Surrogate-model predictions

Compound	System	Theory	Remark	(2-/3-) defect level above the top of the valence band [eV]
monoclinic HfO2	Mg substitutional on Hf next to a Cr interstitial defect (Mg(Hf)–Cr(i))	estimated HSE06	shallow levels aren't counted	5.48